1. amorphous SiO2/HfO2 with an oxide layer of 75% Po and 25% Ba: ML-r2SCAN (remark: a learned potential made the glass; this method failed a lab check; the HfO2 is largely crystalline) change in threshold voltage -1.049 V
2. monoclinic Ta₂Mo₅Ir₅ (C2/m, no. 12): ML-r2SCAN Drude plasma frequency 4.23 eV
3. cubic Be₂C (Fm3̄m, no. 225), copper-for-beryllium substitution: ML-r²SCAN with HSE06 band edges (remark: further charges may be stable) (+/0) level relative to the valence band maximum 0.09 eV
4. TiIr5Al4 (P4/mmm): ML-r2SCAN bulk modulus K 251 GPa
5. amorphous B65Pb26C9 oxide: ML-r2SCAN (remark: a learned potential made the glass) static dielectric constant ε_0 9.1
6. K0.5Na0.5Ta0.75Nb0.25O3/Ba0.5Pb0.5Hf0.25Ti0.75O3 on NdGaO3(001): an ML model of a dielectric-dependent hybrid+SOC (remark: this method failed a lab check) barrier height for holes going from K₀.₅Na₀.₅Ta₀.₇₅Nb₀.₂₅O₃ to Ba₀.₅Pb₀.₅Hf₀.₂₅Ti₀.₇₅O₃ -1.17 eV
7. trigonal Ba₃ZnTiWO₉ (P3m1, no. 156): ML-HSE06 estimated bandgap energy 4.31 eV
8. ErAs4Pt2Se2 (P3m1): ML-r²SCAN+rVV10 Drude plasma frequency 3.05 eV
9. Ge4Te3Se4 (P-1), (-111) surface: ML-r²SCAN+rVV10 E_surf 0.23 J/m^2
10. orthorhombic Sr₈Li₃Nb₄N₅ (211) surface (Immm, no. 71): ML-r2SCAN vacuum work function 2.61 eV
11. Nb3Cr on amorphous ZrO2: ML-r2SCAN (remark: a learned potential made the glass) work of adhesion W_ad for rigid separation 3.32 J/m^2
12. Cu3Au(111) on C(001) (diamond structure): ML-r²SCAN+rVV10 with HSE06 band edges Φ_Bn 4.45 eV
13. monoclinic C₁₂H₂₃NO₄ (Cc, no. 9): ML-r2SCAN bulk modulus K 11.2 GPa
14. orthorhombic Na₄GaAlPa₂O₁₀ (110) surface (Pmc2₁, no. 26): ML-r2SCAN E_surf 1.00 J/m^2
15. orthorhombic BeNiAl₄O₈ (Cmc2₁, no. 36), at 300 K: ML-r²SCAN+U κ_lat without phonon-isotope scattering 17.7 W/(m·K)
16. In₀.₆₈₇₅Ga₀.₃₁₂₅As₀.₇₅P₀.₂₅/In₀.₁₈₇₅Al₀.₇₅Ga₀.₀₆₂₅As₀.₆₈₇₅Sb₀.₃₁₂₅ heterostructure on In₀.₁₈₇₅Al₀.₈₁₂₅As(001): ML-HSE06+SOC (remark: this method failed a lab check) barrier height for holes going from In₀.₆₈₇₅Ga₀.₃₁₂₅As₀.₇₅P₀.₂₅ to In₀.₁₈₇₅Al₀.₇₅Ga₀.₀₆₂₅As₀.₆₈₇₅Sb₀.₃₁₂₅ -0.10 eV
17. amorphous Si57La28Al15 oxide: an ML model of a learned potential mass per unit volume 3.56 g/cm³
18. P4mm PbTiO3(100) on Pnma GeS(100): ML-r²SCAN+rVV10 with HSE06 band edges barrier height for holes going from PbTiO₃ to GeS -1.25 eV
19. tetragonal AgMgPO₄ (I4̄, no. 82), vacancy on the oxygen sublattice: ML-HSE06 (remark: further charges may be stable) (+/0) level relative to the valence band maximum 0.99 eV
20. cubic TaC(100) on cubic Rb₂TeCl₆(100): ML-r²SCAN+rVV10 with HSE06 band edges (remark: this method failed a lab check) Φ_Bn 0.55 eV
21. amorphous Y₂O₃–La₂O₃–Al₂O₃ (46 mol% Y₂O₃, 30 mol% La₂O₃, 24 mol% Al₂O₃): ML-r²SCAN with HSE06's shift (remark: a learned potential made the glass; this method failed a lab check) estimated optical gap E_opt from Tauc extrapolation 5.40 eV
22. monoclinic V₃SeBr₇ (Cm, no. 8): ML-r²SCAN+U+rVV10 estimated bandgap energy 0.96 eV
23. tetragonal LaPtSi₃ (I4mm, no. 107): ML-r2SCAN formation energy -0.88 eV/atom
24. monoclinic K(NH₃)₂Br (C2/c, no. 15): ML-r2SCAN shear elastic modulus 6.4 GPa